FeMoBr6 (space group P-31c)
functional: ML-r2SCAN+U+rVV10
energy separation to the next valence band of the same spin: 0.003 eV

InMn3LiAsO9 (space group No. 8)
functional: ML-r2SCAN+U
energy separation to the next valence band of the same spin: 0.285 eV

NaCrN6H18Cl4O8 (space group No. 148)
functional: ML-r2SCAN+U+rVV10
energy separation to the next valence band of the same spin: 0.008 eV

IrVLuF6 (space group No. 143)
functional: ML-r2SCAN+U+rVV10
energy separation to the next valence band of the same spin: 0.015 eV

NaCeMg3V14O31 (space group Pnma)
functional: ML-r2SCAN+U
energy separation to the next valence band of the same spin: 0.000 eV

CaUCl6 (space group C2/c)
functional: ML-r2SCAN+rVV10
energy separation to the next valence band of the same spin: 0.004 eV

Ca3Mn2ZnF12 (space group P-1)
functional: ML-r2SCAN+U
energy separation to the next valence band of the same spin: 0.037 eV

YFeSb2O6 (space group P-31c)
functional: ML-r2SCAN+U
energy separation to the next valence band of the same spin: 0.014 eV